ML estimates

- Cr₂Ba₃O₅F₂ [I4/mmm]: ML-r2SCAN meta-GGA static dielectric constant κ 15.0
- Hf₃Rh₅ contact to AlGaN₂(10-10): ML-r2SCAN meta-GGA γ_int 1.20 J/m^2